Surrogate-model predictions

P63/mmc Nb2AlC(0001) on C2/c ZnSiO3(100) by estimated r²SCAN+rVV10 (remark: this method failed a lab check: work of separation) -> work of separation 2.7 J/m²
Cmcm ScSi(001) on Pnma Pt3Ge2(001) by estimated r²SCAN+rVV10 -> work of separation 2.4 J/m²